Machine-learning estimates, not calculations

P4/mmm CoPt(101) on R-3c Ti2O3(0001); surrogate r2SCAN+rVV10; work of separation 2.68 J/m²